- Ba6Y2Ga4O15 (P-3m1, no. 164): ML-G0W0 with spin-orbit coupling estimated E_gap 5.7 eV
- Hf7Pd7WF47 (Cc, no. 9): ML-GW (G0W0@r2SCAN) estimated E_gap 3.1 eV
- NiAl2S3 (Cmc2_1, no. 36): ML-DFT-HSE06 estimated E_gap 1.8 eV
- AgCd2BiO4 (Pmn2_1, no. 31): ML-DFT-HSE06 estimated E_gap 2.2 eV
- C13H12AgN3S2 (P-1): ML-DFT-HSE06 estimated E_gap 3.5 eV
- K3NdAs2S8 (C2/c): ML-HSE06+D3 (remark: 4f levels left out) estimated E_gap 2.8 eV
- ZnGaAsS (R3m, no. 160): ML-GW (G0W0@r2SCAN) estimated E_gap 2.1 eV
- Ba2SrMg3Te6 (P4/mmm, no. 123): ML-DFT-HSE06 estimated E_gap 1.5 eV
- Cl14H18Br2N2 (P1, no. 1): ML-DFT-HSE06 estimated E_gap 4.4 eV
- Zn2MgO3 (Cmc21): ML-DD-r2SCANH with spin-orbit coupling estimated E_gap 4.8 eV
- LiSn8O14 (P3m1): ML-DFT-HSE06 estimated E_gap 0.2 eV
- Mg2Hf3O8 (C2/m, no. 12): ML-DD-r2SCANH with spin-orbit coupling estimated E_gap 7.0 eV
- Si2SnGe3Te9S3 (R3, no. 146): ML-DFT-HSE06 estimated E_gap 1.2 eV
- LiInI4 (I-4, no. 82): ML-DFT-HSE06 estimated E_gap 3.4 eV
- Si9H10O2 (P21): ML-DFT-HSE06 estimated E_gap 3.4 eV
- WLuZrS2 (Pca2_1, no. 29): ML-DD-r2SCANH with spin-orbit coupling estimated E_gap 0.4 eV